# Estimates from a network trained on simulations

Compound & Space group & Functional & c-axis hole effective mass [m_e] \\
\hline
K$_2$MgP$_4$O$_{12}$ & I-4 & ML-r2SCAN & 11.9 \\